Estimates, from a fitted model

# ML-estimated E_g [eV]; ML-estimated ΔH_f [eV/atom]
Ba2InSbS5 2.46 -1.40
thallium(III) bromide 2.18 -0.58
Sc2BAs3O12 5.32 -2.35
Ga2CuO4 2.66 -1.85
TaTl3Te4 1.21 -0.35
NiGe0.2P0.8S3 [C2/m, No. 12] 1.58 -0.44
BiOBr0.9I0.1 2.29 -1.16
YTe6Se15 1.09 -0.20
Mg0.6Mn0.4GeN2 2.93 -0.63
In2Fe3Co3Se12S2 0.67 -0.43
CsCd4In5S11.19O0.81 2.35 -0.87
Cs2MnGe2Se6 [I4/mcm, No. 140] 1.93 -0.84
Ba3Er1.8Tb0.2P4S16 [Pbcn, No. 60] 3.26 -1.38
CTe1.9Se0.1 1.48 0.75
Fe1.01Te0.8Se0.2 0.52 -0.18
MgAl1.95Sc0.05O4 7.70 -3.43
Bi2SeCl2O11 4.30 -0.57
Na0.25Rb0.75NdTe2O6 3.66 -2.03
Lu0.28Nd0.72VO4 3.54 -3.15
Cu2GeS2.25Te0.75 1.28 -0.33
Ni0.4Sr0.6Al2S4 2.61 -1.45
AgAl0.49Ga0.51O2 2.75 -1.84
Na(SbSe2)2 1.28 -0.48
BaLi2Ta2O7 3.82 -3.03